Machine-learning estimates, not calculations

We ran surrogate r2SCAN+rVV10 on Ru₅Si₃(100) [Pbam] with an YSe(100) [Fm3̄m] overlayer and found that its work of separation is 2.5 J/m².

When ScB₁₂(100) [Fm3̄m] with a LaGa₂(0001) [P6/mmm] overlayer is calculated with surrogate r2SCAN+rVV10, the work of separation is 3 J/m².